Learned estimates of DFT results for real and hypothetical materials (not first-principles results)

When two-layer AgC₂Se₂O₆F₆ is calculated with ML-r²SCAN+rVV10 (remark: this method failed a lab check), the energy per unit area required to separate the layers is 0.195 J m⁻².